{"compound": "GaMn3", "space_group": "P-31m", "system": "neutral Mn vacancy, Mn-rich conditions", "method": "ML-DFT (r2SCAN)", "formation energy [eV]": 0.98}
{"compound": "In3Ta22S36", "space_group": "Cm", "system": "neutral In vacancy, In-rich", "method": "ML-DFT (r2SCAN)", "formation energy [eV]": 0.21}
{"compound": "Zn3Be3Se4S2", "space_group": "Cm", "system": "neutral S vacancy, S-rich", "method": "ML-r²SCAN+rVV10", "formation energy [eV]": 4.11}
{"compound": "ordered ZnTe0.5Se0.5", "space_group": "Cm", "system": "neutral Se vacancy, Se-rich conditions", "method": "ML-r²SCAN+rVV10", "formation energy [eV]": 3.84}
{"compound": "AsGaGe8", "space_group": "Imm2", "system": "neutral As vacancy, As-rich conditions", "method": "ML-r²SCAN+rVV10", "formation energy [eV]": 3.18}
{"compound": "As5Ba2La2Nb", "space_group": "I4/mmm", "system": "neutral Nb vacancy, Nb-rich conditions", "method": "ML-DFT (r2SCAN)", "formation energy [eV]": 3.17}
{"compound": "InLuN2", "space_group": "R-3m", "system": "neutral N vacancy, N-rich conditions", "method": "ML-DFT (r2SCAN)", "formation energy [eV]": 2.71}
{"compound": "Al3Ca3O14SbSi2", "space_group": "P321", "system": "neutral O vacancy, O-rich conditions", "method": "ML-DFT (r2SCAN)", "formation energy [eV]": 4.38}
{"compound": "Co10AlB3", "space_group": "Fm-3m", "system": "neutral Co vacancy, Co-rich", "method": "ML-DFT (r2SCAN)", "formation energy [eV]": 1.22}
{"compound": "Ga13Sn14", "space_group": "C2/m", "system": "neutral Sn vacancy, Sn-rich conditions", "method": "ML-DFT (r2SCAN)", "formation energy [eV]": 0.58}
{"compound": "Ni5Rh4", "space_group": "I4/mmm", "system": "neutral Ni vacancy, Ni-rich conditions", "method": "ML-DFT (r2SCAN)", "formation energy [eV]": 1.47}
{"compound": "CaAg6F8", "space_group": "R-3", "system": "neutral F vacancy, F-rich", "method": "ML-DFT (r2SCAN)", "formation energy [eV]": 3.33}
{"compound": "CSb3", "space_group": "P-3m1", "system": "neutral Sb vacancy, Sb-rich", "method": "ML-DFT (r2SCAN)", "formation energy [eV]": 1.01}
{"compound": "SnTe3Tm4", "space_group": "I4/mmm", "system": "neutral Te vacancy, Te-rich conditions", "method": "ML-DFT (r2SCAN)", "formation energy [eV]": 4.05}
{"compound": "CdZnTe2", "space_group": "R3m", "system": "neutral Zn vacancy, Zn-rich", "method": "ML-r²SCAN+rVV10", "formation energy [eV]": 2.48}
{"compound": "Ba6In5N", "space_group": "R-3c", "system": "neutral N vacancy, N-rich conditions", "method": "ML-DFT (r2SCAN)", "formation energy [eV]": 1.92}
{"compound": "Tl2LiVS4", "space_group": "P42/ncm", "system": "neutral Tl vacancy, Tl-rich", "method": "ML-r²SCAN+rVV10", "formation energy [eV]": 1.88}
{"compound": "Ca2Pd2Si", "space_group": "Fdd2", "system": "neutral Ca vacancy, Ca-rich conditions", "method": "ML-DFT (r2SCAN)", "formation energy [eV]": 2.07}
{"compound": "CsMo2O8Tb", "space_group": "Pccm", "system": "neutral O vacancy, O-rich conditions", "method": "ML-DFT (r2SCAN)", "formation energy [eV]": 4.88}
{"compound": "ordered Mg0.5Zn0.5S", "space_group": "I-42d", "system": "neutral Zn vacancy, Zn-rich conditions", "method": "ML-DFT (r2SCAN)", "formation energy [eV]": 5.04}
{"compound": "Al6N12Sc2TiY3", "space_group": "P1", "system": "neutral N vacancy, N-rich conditions", "method": "ML-DFT (r2SCAN)", "formation energy [eV]": 4.04}
{"compound": "Ba4SnTe2", "space_group": "I-42d", "system": "neutral Te vacancy, Te-rich conditions", "method": "ML-DFT (r2SCAN)", "formation energy [eV]": 4.53}
{"compound": "BeCrEr3S7", "space_group": "C2", "system": "neutral Er vacancy, Er-rich conditions", "method": "ML-DFT (r2SCAN)", "formation energy [eV]": 8.03}
{"compound": "MnSiTa", "space_group": "P-62m", "system": "neutral Mn vacancy, Mn-rich conditions", "method": "ML-DFT (r2SCAN)", "formation energy [eV]": 1.96}
{"compound": "CdO4Rb2Zn2", "space_group": "C2/m", "system": "neutral O vacancy, O-rich conditions", "method": "ML-DFT (r2SCAN)", "formation energy [eV]": 3.72}
{"compound": "MgNiY", "space_group": "P-62m", "system": "neutral Ni vacancy, Ni-rich conditions", "method": "ML-DFT (r2SCAN)", "formation energy [eV]": 0.76}
{"compound": "manganese monoboride (MnB)", "space_group": "I41/amd", "system": "neutral B vacancy, B-rich conditions", "method": "ML-DFT (r2SCAN)", "formation energy [eV]": 1.69}
{"compound": "Ba3Hf2MnO9", "space_group": "P-3m1", "system": "neutral O vacancy, O-rich conditions", "method": "ML-DFT (r2SCAN)", "formation energy [eV]": 4.02}
{"compound": "Ca2Pt2Sn", "space_group": "C2/c", "system": "neutral Sn vacancy, Sn-rich conditions", "method": "ML-r²SCAN+rVV10", "formation energy [eV]": 2.62}
{"compound": "scandium oxyfluoride (ScOF)", "space_group": "P21/c", "system": "neutral F vacancy, F-rich conditions", "method": "ML-DFT (r2SCAN)", "formation energy [eV]": 6.84}
{"compound": "Ag2AlInTe4", "space_group": "Pmn21", "system": "neutral In vacancy, In-rich conditions", "method": "ML-DFT (r2SCAN)", "formation energy [eV]": 2.67}
{"compound": "Ba2NbNpO7Ti3", "space_group": "I-42m", "system": "neutral Nb vacancy, Nb-rich conditions", "method": "ML-DFT (r2SCAN)", "formation energy [eV]": 0.99}